Estimates, from a fitted model

For each compound: ML-estimated coefficient of thermal expansion [10⁻⁶ K⁻¹]; ML-estimated enthalpy of formation [eV/atom]; ML-estimated Debye temperature [K]; ML-estimated bulk modulus B [gigapascals]
AlNi$_2$Au$_2$, 14, -0.28, 255, 170
SrTlGaSe$_3$, 13, -1.17, 177, 29
HfWO$_5$, -0.2, -2.86, 354, 110
ferrous selenate, 12, -1.18, 369, 55
Zn2KCl5, 27, -1.66, 187, 15
Sn(MoO4)2, 9, -1.90, 325, 44
Ba$_3$CoRh$_8$O$_{16}$, 10, -1.52, 332, 140
HfMgN$_2$, 8, -1.69, 570, 190
RbSb$_3$S$_5$, 22, -0.53, 184, 21
Be$_3$Fe$_2$Si$_6$O$_{18}$, 2.3, -2.87, 686, 140
Eu$_2$MgS$_4$, 10, -2.00, 263, 69
KMnCO2 [C2/m], 18, -1.59, 370, 57
Ta$_3$S$_7$, 11, -1.08, 233, 45
Hf2HoO, 9, -1.57, 266, 130
RbTe$_2$Se$_6$ [Immm, #71], 25, -0.27, 151, 18
Sr3Tb4O9, 10, -3.56, 382, 120
ErAl$_{13}$, 17, -0.15, 433, 78
Fe$_9$Pd, 12, -0.02, 398, 150
Mo8B [Pca21], 6.3, -0.10, 443, 280
Ti2Al0.71Pb0.29Ni [P63/mmc], 11, -0.44, 397, 130
Si$_3$Rh, 9, -0.15, 436, 140
Be$_2$NbN$_3$, 7.1, -1.14, 742, 200
Ca$_2$PdO$_3$, 10, -2.44, 498, 120
Zr$_{0.95}$Hf$_{0.05}$Te$_5$, 13, -0.53, 140, 25
Ru(SO4)2 [P213], 14, -1.29, 352, 35
La$_3$PO$_3$ [C2/m, #12], 11, -3.20, 310, 90
KY(TeO$_4$)$_2$, 11, -1.94, 357, 80
Ti$_5$Se$_8$ [C2/m, #12], 15, -1.29, 294, 69
Yb$_6$Ru$_2$S$_8$O$_{29}$, 13, -2.19, 321, 50
Ag4Bi7Te12 [C2/m], 20, -0.20, 155, 42
K$_8$Ta$_2$O$_9$, 22, -2.36, 280, 45
Ba2GdCdAs3, 14, -1.18, 212, 45